Machine-learning estimates, not calculations

According to estimated r2SCAN+rVV10, a Na(100) [Im-3m]/Ba2Bi2O5(011) [P2_1/c] stack (remark: this method failed a lab check: work of separation) has a work of interfacial separation of 0.86 J/m².
According to estimated r2SCAN+rVV10, a GaP(110) [F-43m]/Sr2Ta2O7(010) [Cmcm] stack has a work of interfacial separation of 0.85 J/m².
According to estimated r2SCAN+rVV10, Fm-3m SrO(100) on C2/c SrSiO3(100) has a work of interfacial separation of 0.67 J/m².
At the estimated r2SCAN+rVV10 level, Cmc21 ZrGeTe4(010) on F-43m GaP(110) shows a work of interfacial separation of 0.36 J/m².
According to estimated r2SCAN+rVV10, a Zr2InN(0001) [P6_3/mmc]/Cr2AlC(10-10) [P6_3/mmc] stack has a work of interfacial separation of 3 J/m².
At the estimated r2SCAN+rVV10 level, a LiPb(01-12) [R-3m]/TiN(100) [Fm-3m] stack shows a work of interfacial separation of 0.9 J/m².
According to estimated r2SCAN+rVV10, I4/mcm Cr5B3(112) on P21/c Ba2TiO4(001) (remark: this method failed a lab check: work of separation) has a work of interfacial separation of 1.51 J/m².
According to estimated r2SCAN+rVV10, Pnnm PtGe2(010) on C2/m Al2O3(100) (remark: this method failed a lab check: work of separation) has a work of interfacial separation of 0.36 J/m².